According to ML-r²SCAN+U shifted to the HSE06 gap, monoclinic MnLiRbO$_{2}$ [C2/m] has a birefringence at long wavelengths of 0.045.